BaMgCuZn2 intermetallic (Imm2, #44)
functional: ML-r2SCAN
Pugh's ratio B/G: 2.9

Ba3Pt7Ag8 intermetallic (P-62m, #189)
functional: ML-r2SCAN
ε_2 at 1.5 eV excluding the intraband (Drude) term: 23

MgPdAgAl intermetallic (F-43m, #216)
functional: ML-r2SCAN
ε_2 at 1.5 eV excluding the intraband (Drude) term: 0.9

Hf2 N2 Se1 (Immm, #71)
functional: ML-r2SCAN+SOC
r2SCAN band gap with spin-orbit coupling: 2.2 eV

LaSb2AuS2O4 (Pnma)
functional: ML-r2SCAN
electron polaron mass: 0.8 m₀

Cu1 K1 La2 Se2 Te2 (P-4m2, #115)
functional: ML-r2SCAN shifted to the HSE06 gap
refractive index along the c axis at 589 nm: 2.9

Al1 Cu2 O7 Rh1 Sr2 (Ima2, #46)
functional: ML-r2SCAN+U
electron effective mass along [001]: 3 m₀

AgAuAlSb (silver gold aluminum antimonide) (P3m1, #156)
functional: ML-LDA
average volume per atom: 20 Å3/atom

Ge/Si0.3125Ge0.6875 on Si(110)
functional: ML-HSE06+SOC
predicted bandgap of Si0.3125Ge0.6875: 0.54 eV

Y6In2C (yttrium indium carbide) (Pbcn, #60)
functional: ML-r2SCAN
ρ: 5.4 g/cm3

AlN(11-20) on top of SrCl2(111)
functional: ML-r2SCAN+rVV10
shortest interatomic distance across the interface: 2.3 Å

Sr2Ru3PdGa4 intermetallic (P-4m2, #115)
functional: ML-r2SCAN
ρ: 7.5 g/cm3